ML estimates:

TiSnO4 [Cm], N on O's site by ML-r2SCAN with HSE06 band edges (remark: further charges may be stable) => (+/0) charge transition level above the VBM 0.61 eV
amorphous Sn71Si21Ni8 oxide by ML-r2SCAN meta-GGA (remark: a learned potential made the glass) => static dielectric constant ε0 12.2